Surrogate-model predictions for materials that may not exist (not first-principles results).

With ML-DFT (r2SCAN), we obtain for ordered HgAs1.5P0.5 [Pc, #7] a bulk modulus B of 44.9 GPa.